## Ni8Ga2Pd (C2/m)
ML-r²SCAN results
saturation magnetization: 0.299 T

## CuMnFeSe3 (P21/m)
ML-r2SCAN+rVV10 results
saturation magnetization: 0.067 T

## LaHfZrCu15Pt6 (P-4m2)
ML-r²SCAN results
saturation magnetization: 0.021 T

## SrFePa4O12 (P-1)
ML-r2SCAN+U results
saturation magnetization: 0.138 T

## VCrCo2 (Cmmm)
ML-r²SCAN results
saturation magnetization: 1.099 T

## FePd9O10 (P2/m)
ML-HSE results
saturation magnetization: 0.056 T

## YMnB2 (Pnma)
ML-r²SCAN results
saturation magnetization: 0.001 T

## Mg16FeSc7Mo8O48 (I4/mmm)
ML-r2SCANh results
saturation magnetization: 0.083 T

## Fe2Cr2Al7 (R-3m)
ML-r²SCAN results
saturation magnetization: 0.002 T

## CoNi5Nb6 (Cmmm)
ML-r²SCAN results
saturation magnetization: 0.029 T

## LuV6Si2C4 (P4/mmm)
ML-r²SCAN results
saturation magnetization: 0.016 T

## Ca4Zn2Ni6Ge12Pd3Au3 (I4/mmm)
ML-r²SCAN results
saturation magnetization: 0.018 T